ML-HSE06 hybrid DFT predicts that Pd₂Li₆NaF₁₇ (#15) has a predicted band gap of 1.1 eV. ML-r2SCAN meta-GGA gives IrAu2Zn6 (P-4m2) a bulk modulus of 134 GPa.